A fitted model's guesses for known or invented materials

Task: estimate the ML-r²SCAN result for TaV₂In₂C₂ (P3̄m1).
Answer: direction-averaged coefficient of linear thermal expansion (CLTE) at 300 K 8 ppm/K

Q: What does ML-r2SCAN with HSE06 band edges give for Vac_F in BaGa(BO₃)F₂ (P6̄2c) (remark: further charges may be stable)?
A: The acceptor ionization energy (0/−1) is 5.5 eV.